Estimates, from a fitted model

For each compound: ML-estimated band gap [electronvolts]; ML-estimated room-temperature thermal conductivity [W/m·K]
Sr2NbRhO6 1.9 3.27
Ag2HgSiS3.4Sn0.6 2.0 0.263
AgGa5Te8 1.1 1.54
K2Ag0.98Na0.02I3 3.8 0.423
Ga1.7Cu0.3S2.6 2.6 3.25
CsFeZnSe3 1.2 1.21
Cu2 I1 N3 2.9 1.94
Ca1 Sb2 Sr2 1.5 1.67
Sn0.1Ca0.9S 3.5 3.16
Cs2SnI5.73Br0.27 1.3 0.382
O10 Te2 Tl6 Zn1 2.7 0.88
AgBi(GeSe3)2 1.2 0.60
CuScS1.1Se0.9 1.6 2.23
BiOBr0.04I0.96 1.7 0.98
Rb2 Re2 Se5 1.1 0.90
As12 In12 Nb1 Sb3 Zn2 0.49 2.89
In1 K1 O2 3.8 5.9
Ca5 Dy8 Mg4 O21 (I4/m) 5.5 2.18
V2Zn2.3Mg0.7O8 2.9 2.38
Al1 In1 O3 4.3 13.7
Br2 Cu1 H6 N2 2.7 1.21
Cd2 Ge1 Se4 1.8 1.35
As1 O2 Tl1 (P2_1) 2.8 1.47
Cd1 Rb1 Se3 Y1 2.5 1.09